# Properties predicted by machine learning for possibly hypothetical materials

Cr(110) coating on MgWO₄(010) (wolframite structure) | ML-r2SCAN+rVV10 with HSE06 band edges | n-type Schottky barrier: 0.54 eV